{"formula": "monoclinic Ag1 C2 Ga1 O6", "sg": "C2/c, No. 15", "xc": "ML-r2SCAN", "Frohlich coupling strength for holes": 10.9}
{"formula": "monoclinic Ca1 F2 Ge6 H6 N2 O1", "sg": "Pc, No. 7", "xc": "ML-r2SCAN+rVV10 and r2SCAN", "Frohlich coupling strength for holes": 2.75}
{"formula": "orthorhombic Ca1 O4 Tm2", "sg": "Pnma, No. 62", "xc": "ML-r2SCAN", "Frohlich coupling strength for holes": 5.0}
{"formula": "rhombohedral Ca1 Sb2 Th1", "sg": "R-3m, No. 166", "xc": "ML-r2SCAN+rVV10 and r2SCAN", "Frohlich coupling strength for holes": 0.53}
{"formula": "monoclinic F1 O3 Se1 Y1", "sg": "P21/c, No. 14", "xc": "ML-r2SCAN", "Frohlich coupling strength for holes": 6.1}
{"formula": "beta-potassium chromate", "xc": "ML-r2SCAN", "Frohlich coupling strength for holes": 11.5}
{"formula": "CaLa2RuO6", "sg": "P21/c", "xc": "ML-r2SCAN", "Frohlich coupling strength for holes": 4.1}
{"formula": "monoclinic F10 Mg1 Si2", "sg": "C2, No. 5", "xc": "ML-r2SCAN", "Frohlich coupling strength for holes": 14.9}